A fitted model's guesses for real and hypothetical materials (not first-principles results):

V9Ni3Te4 [P-3], neutral Ni vacancy, Ni-rich / ML-DFT (r2SCAN) / E_form 1.45 eV
Sb4Se3O3 [P21/m], neutral O vacancy, O-rich / ML-r2SCAN+rVV10 / E_form 3.10 eV
Ga8Sb7N [F-43m], neutral Ga vacancy, Ga-rich / ML-DFT (r2SCAN) / E_form 1.20 eV
AgCo₄GaSe₈ [F4̄3m, No. 216], neutral selenium vacancy, Se-rich / ML-r2SCANh / E_form 2.45 eV
ScTi5Se4 [C2/m], neutral Se vacancy, Se-rich / ML-DFT (r2SCAN) / E_form 4.13 eV
elemental iron [P6₃/mmc, No. 194], neutral lattice vacancy, Fe-rich / ML-DFT (r2SCAN) / E_form 1.51 eV
MgCuTe₂ [R3m, No. 160], neutral magnesium vacancy, Mg-rich / ML-r2SCAN+rVV10 / E_form 3.21 eV
MgHfTeO₆ [P4₂nm, No. 102], neutral oxygen vacancy, O-rich / ML-DFT (r2SCAN) / E_form 3.16 eV
Zr₂LaC₂ [C2/m, No. 12], neutral carbon vacancy, C-rich / ML-DFT (r2SCAN) / E_form 1.95 eV
Li3LaAs2 [Pbcn], neutral As vacancy, As-rich / ML-r2SCAN+rVV10 / E_form 3.79 eV
Ag5Sb6Pt3S15 [P21/c], neutral Pt vacancy, Pt-rich / ML-r2SCAN+rVV10 / E_form 1.31 eV
Zn2VSi [P42/mmc], neutral Zn vacancy, Zn-rich / ML-DFT (r2SCAN) / E_form 0.86 eV
Li₃Pr₃W₂O₁₂ [P4̄2m, No. 111], neutral tungsten vacancy, W-rich / ML-DFT (r2SCAN) / E_form 14.51 eV
Nb₂PbO₆ [P3̄1m, No. 162], neutral oxygen vacancy, O-rich / ML-DFT (r2SCAN) / E_form 5.28 eV
MgPtGa [P-62m], neutral Pt vacancy, Pt-rich / ML-DFT (r2SCAN) / E_form 2.04 eV
Mg5Ag [P-62m], neutral Ag vacancy, Ag-rich / ML-DFT (r2SCAN) / E_form 1.04 eV